crystal & space group & system & theory & remark & result \\
\hline
CoSi$_2$(110)–Be(0001) interface & - & - & ML-r2SCAN+rVV10 & this method failed a lab check & work of separation 3.15 J/m² \\
NiLi$_2$(001) slab & Immm, no. 71 & - & ML-RPBE & - & adsorption energy of OH by RPBE -1.42 eV \\
a-Al$_{0.34}$Si$_{0.32}$Mg$_{0.27}$Ti$_{0.07}$O$_{0.78}$N$_{0.52}$ & - & - & ML-DFT-HSE06 & a learned potential made the glass & estimated gap with tail states 3.51 eV \\
NiPtSe$_2$Br$_2$(0001) slab & P$\bar{3}$m1, no. 164 & - & ML-r2SCAN+rVV10 & - & surface energy 0.14 J/m² \\
β-Al$_{0.25}$In$_{0.5}$Ga$_{1.25}$O$_3$/β-Al$_{1.25}$Ga$_{0.75}$O$_3$ heterojunction, coherently strained to ($\bar{2}$01)-oriented β-Al$_{1.25}$Ga$_{0.75}$O$_3$ & - & - & an ML model of a dielectric-dependent hybrid + spin-orbit coupling & this method failed a lab check & hole barrier from the first layer into the second 0.74 eV \\
cubic Sr$_2$MgWO$_6$ & - & at 300 K & ML-DFT-r2SCAN & - & isotopically pure lattice thermal conductivity 4.2 W/(m K) \\
YF$_3$(010)/Si(110) heterojunction & - & - & ML-r2SCAN+rVV10 with HSE06 band edges & - & valence offset (film less substrate) -6.47 eV \\
β-Al0.75Ga1.25O3/β-In0.25Ga1.75O3 on β-AlGaO3(010) & - & - & an ML model of a dielectric-dependent hybrid + spin-orbit coupling & this method failed a lab check & electron barrier from the first layer into the second -1.12 eV \\
Hf$_6$Sb$_5$Se & C2/m, no. 12 & - & ML-DFT-r2SCAN & - & shear modulus 48.5 GPa \\
SnO$_2$(100)–Ni(001) interface & - & - & ML-r2SCAN+rVV10 with HSE06 band edges & - & electron barrier -0.19 eV \\
Zr2Fe2Mg & P4/mbm & (201) surface & ML-RPBE & - & adsorption energy of N by RPBE -1.85 eV \\
LiCdHgBi$_3$ & P$\bar{3}$m1, no. 164 & - & ML-r2SCAN+rVV10 & - & formation energy -0.06 eV per atom \\
amorphous Si66B29P5 oxide & - & - & ML-r2SCAN+rVV10 & a learned potential made the glass & density 2.12 g/cm³ \\
Si(110) covered by Ca$_3$WO$_6$(010), fit 3 & - & - & ML-r2SCAN+rVV10 & this method failed a lab check & work of separation 1.92 J/m² \\
ZrMnPd$_6$(221) slab & P4/mmm, no. 123 & - & ML-DFT-r2SCAN & - & surface energy 1.80 J/m² \\
K$_2$PtS$_2$(011) slab & Immm, no. 71 & - & ML-DFT-r2SCAN & - & ionization potential 3.13 eV \\
Mg7Be16N15 & C2/m & (100) surface, from the bulk band edges & ML-DFT-r2SCAN & - & ionization potential 3.37 eV \\
ordered Rb$_{0.5}$Li$_{0.5}$LaSe$_2$ & Cmcm, no. 63 & - & ML-DFT-HSE06 & - & estimated band gap 2.47 eV \\
Fr$_2$TlCrF$_6$(331) slab & Fm$\bar{3}$m, no. 225 & from the bulk band edges & ML-r2SCAN+U & - & ionization potential 5.50 eV \\
SnN on amorphous HfO2 & - & - & ML-DFT-r2SCAN & a learned potential made the glass & unrelaxed work of separation 1.01 J/m² \\
BiMnS3 & R3 & - & ML-DFT-r2SCAN & - & formation energy -0.59 eV per atom \\
PbFI2 & C2/m & - & ML-r2SCAN+rVV10 & - & hole mass 1.13 m_e \\
Bi & R$\bar{3}$m, no. 166 & dilute Ca solute & ML-r2SCAN+rVV10 & - & heat of solution from its element -0.98 eV \\
C$_5$H$_{11}$Cl$_3$GaN & P$\bar{1}$, no. 2 & - & ML-DFT-r2SCAN & - & electronic permittivity by r2SCAN 2.49 \\